Estimates from a network trained on simulations for known or invented materials (not first-principles results)

Q: What does ML-r²SCAN with HSE06 band edges give for Te vacancy in Sc2GaAlTe6 (Pmn21) (in the growth that favours it most) (remark: further charges may be stable)?
A: The defect formation energy of the +2 charge state for E_F at the valence band edge is 1.06 eV.

Task: estimate the ML-r2SCAN meta-GGA result for ScV3O9 (C2/c).
Answer: hole DOS mass m_dh 9.9 m_e

Q: What does ML-r²SCAN+rVV10 with HSE06 band edges give for a P6_3/mmc C(0001) contact to C2/c SrSiO3(11-1) (remark: this method failed a lab check)?
A: The p-type barrier height is 3.81 eV.

Q: What does ML-r2SCAN meta-GGA give for cesium tungstate (Cs2WO4) (Pbcn, orthorhombic)?
A: The E_CB2 − E_CB1 is 0.23 eV.

Task: estimate the ML-r2SCAN meta-GGA result for Hf2Ag8Au2C5 (P6_322, hexagonal).
Answer: N(E_F) 0.236 per eV per atom

Task: estimate the ML-r²SCAN with HSE06 band edges result for a Sc_{Cu} center in copper scandium oxide (CuScO2) (R-3m, rhombohedral) (remark: further charges may be stable).
Answer: (1+/0) charge transition level below the CBM 1.15 eV

Task: estimate the ML-r2SCAN meta-GGA result for Hf4Ga5Fe3SnAs (R-3m, rhombohedral).
Answer: energy of formation including the spin-orbit interaction -0.38 eV/atom

Task: estimate the ML-r2SCAN meta-GGA result for Zr4GaGeC2 (P-6m2, hexagonal).
Answer: elastic anisotropy (universal index) 0.040

Q: What does ML-r2SCAN meta-GGA give for MnGa4 (Im-3m, cubic) (remark: probably metallic, and in good metals electrons carry most of the heat)?
A: The glass limit of κ_lat is 0.95 W m-1 K-1.

Q: What does ML-r2SCAN meta-GGA give for RbCs2PaCl8 (P2/m, monoclinic)?
A: The r2SCAN band gap before spin-orbit correction is 2.56 eV.

Task: estimate the ML-r²SCAN+rVV10 shifted to the HSE06 gap result for CsGd4C2BrCl4 (P2, monoclinic).
Answer: estimated blueshift of the absorption onset from the bandgap 0.096 eV

Task: estimate the ML-r²SCAN+U result for Sr3CaTi4O12 (P2_1/m, monoclinic).
Answer: θ_D 684 K

Q: What does ML-r²SCAN + spin-orbit coupling give for La2ZrN2S2 (I4/mmm, tetragonal)?
A: The linear-in-k valence-band spin-splitting parameter is 0.0000 eV Å.

Task: estimate the ML-r2SCAN meta-GGA result for MgZrZn2Pd4 (P4/nmm, tetragonal).
Answer: absorption cross section per unit volume of a small sphere in water from 400 to 700 nm 19.1 μm²/μm³

Q: What does ML-r²SCAN+U give for AlCoIrO6 (P6_3cm, hexagonal) (at 300 kelvin)?
A: The median mean free path of heat-carrying phonons is 78 nm.

Q: What does ML-r2SCAN meta-GGA give for Y2Ga3B2Rh4 (P4/mmm, tetragonal)?
A: The plasmonic FOM (−Re ε/Im ε) at 633 nm is 0.06.